Approximate values from a learned model for real and hypothetical materials (not simulated directly).

Ag<sub>2</sub>InBi (Pmmn); ML-r2SCAN meta-GGA; volume: 23.2 A^3/atom
CaGdTiCoSi<sub>4</sub> (P2/m); ML-r2SCAN meta-GGA; energy width ΔE of the hyperbolic window: 0.000 eV